compound, theory, remark, mass density ρ_m [g/cm³]
glassy barium bismuth oxide (Ba0.68Bi0.32O1.16), ML-r2SCAN+rVV10, a learned potential made the glass, 6.29
amorphous Hf66Ti34 oxide, ML-r2SCAN+rVV10, a learned potential made the glass, 7.75
amorphous Ni43Fe33Zr24, ML-DFT (r2SCAN), a learned potential made the glass, 7.89
glassy hafnium indium aluminum oxide (Hf0.44In0.42Al0.14O1.72), ML-r2SCAN+rVV10, a learned potential made the glass, 7.66
amorphous Fe60Co21B14Mo5, ML-DFT (r2SCAN), a learned potential made the glass, 7.88
"glassy Se-Ga-Sb (39 at.% Ga and 20 at.% Sb, balance Se)", ML-r2SCAN+rVV10, a learned potential made the glass, 5.20
amorphous Al82Zr9B9 oxide, ML-r2SCAN+rVV10, a learned potential made the glass, 3.35
"melt-quenched amorphous Nb-La-As (36 at.% La and 24 at.% As, balance Nb)", ML-r2SCAN+rVV10, a learned potential made the glass, 6.83